Estimates, from a fitted model

# ML-estimated volume per atom [Å^3]; ML-estimated formation enthalpy [eV/atom]; ML-estimated highest phonon frequency ω_max [cm-1]; ML-estimated Debye temperature [K]
K3Li3Co2F12: 13.23 -2.79 594 367
Sm₃Al₇W₂: 19.28 -0.38 358 352
Hf₄Ag₆W₃O₂₀: 12.85 -2.19 864 279
MgAl₂(SeO₃)₄: 12.80 -1.83 925 405
Ba2SnAs4S10: 25.6 -0.79 409 212
NaZr₂Zn₀.₉₄Ni₀.₀₆F₁₁: 14.01 -3.59 676 345
Cr₂GeSe₄: 20.7 -0.57 292 254
BiPbS2Br: 26.6 -0.59 284 163